Surrogate-model predictions

[ML-estimated HSE] theta-Al2O3 [C2/m], Y on Al's site next to a vacancy of O (remark: shallow levels aren't counted): trap depth E_c − E_t (0/2+) = 3.18 eV
[estimated HSE] HZO [Pc], defect pair of Ge on the Hf site and an O vacancy, an ordered alloy (remark: shallow levels aren't counted): trap depth E_c − E_t (0/2+) = 2.13 eV
[estimated HSE] hexagonal La2O3 [P-3m1], S on O's site next to a vacancy of O (remark: shallow levels aren't counted): trap depth E_c − E_t (4+/6+) = 4.2 eV
[ML-estimated HSE] antiferrodistortive strontium titanate, defect pair of Ge on the Sr site and a H interstitial (remark: shallow levels aren't counted): trap depth E_c − E_t (+/3+) = 1.14 eV
[ML-estimated HSE] w-aluminum nitride, defect pair of interstitial Al and a K interstitial (remark: shallow levels aren't counted): trap depth E_c − E_t (-/0) = 0.03 eV
[ML-estimated HSE] cubic Y2O3 [Ia-3], Al on Y's site next to interstitial Fe (remark: shallow levels aren't counted): trap depth E_c − E_t (-/0) = 0.43 eV
[ML-estimated HSE] cubic indium phosphide [F4̄3m], defect pair of Li on the In site and a Na interstitial (remark: shallow levels aren't counted): trap depth E_c − E_t (-/0) = 1.31 eV
[estimated HSE] c-silicon, defect pair of a C interstitial and a Cl interstitial (remark: shallow levels aren't counted): trap depth E_c − E_t (-/0) = 0.15 eV